Machine-learning estimates, not calculations

Crystal	Space group	System	Theory	Result
h-BN	P63/mmc	nearest-neighbour pair of Ge at a site normally held by B and the W-on-B substitution	surrogate HSE06	binding energy (positive if they attract) (between neutral defects) 2.06 eV
Si2N2O	Cmc21	single Cr interstitial immediately neighbouring a vacant O site	ML-HSE06	E_B (neutral) 1.79 eV
wurtzite AlN	-	nearest-neighbour configuration of an extra Al atom between lattice sites and the Hf_Al substitutional defect	ML-estimated HSE06	E_B (neutral) 2.11 eV
zircon, ZrSiO4	-	Mn on the Zr sublattice and a single As atom replacing O on neighbouring sites	surrogate HSE06	binding energy associated with As_O(+3) + Mn_Zr(0) → As_O–Mn_Zr(+3) 2.01 eV
c-In2O3	-	nearest-neighbor pair of Mg substituting for In and substitutional Be on the In sublattice	ML-predicted HSE06	binding energy with the Fermi level at the conduction band's bottom -0.33 eV
cubic Y2O3	Ia-3	complex of phosphorus at an yttrium site and zirconium replacing an yttrium atom	ML-predicted HSE06	binding energy (positive if they attract) (P_Y(0) + Zr_Y(+1) → P_Y–Zr_Y(+1)) 0.43 eV
cubic CaF2	-	Na on Ca's site next to P on F's site	ML-estimated HSE06	stabilization energy of the pair in Na_Ca(-1) + P_F(+4) → Na_Ca–P_F(+3) 2.83 eV
quartz (SiO2)	P3221	Sn on the Si sublattice next to one K atom in an interstitial position	ML-predicted HSE06	stabilization energy of the pair in Sn_Si(0) + K_i(-1) → Sn_Si–K_i(-1) 3.42 eV
SiGe, ordered as zinc blende (the real alloy is random)	-	substitutional C on the Si site and the Bi_Ge substitutional defect side by side	ML-estimated HSE06	binding energy in the neutral charge state 0.43 eV
diamond-cubic Ge	-	first-neighbour pair formed by a single Te atom replacing Ge and Al occupying one Ge site	surrogate HSE06	binding energy associated with Al_Ge(-1) + Te_Ge(+2) → Al_Ge–Te_Ge(+1) 0.84 eV
β-Ga2O3	-	complex of a P_O substitution and a nitrogen atom at an interstitial site	ML-estimated HSE06	equilibrium binding energy at the host's own trapped hole's level -1.37 eV
o-HfO2	Pca21	Mg-on-Hf substitution as a nearest neighbour of an extra Fe atom between lattice sites	ML-HSE06	binding energy of the -1 complex 0.99 eV